Neural-network predictions for real and hypothetical materials (not first-principles results).

## cubic Li₂S(111)/orthorhombic SrCO₃(001) heterostructure
ML-r2SCAN+rVV10 with HSE06 band edges results
barrier height for holes going from Li₂S to SrCO₃: 1.9 eV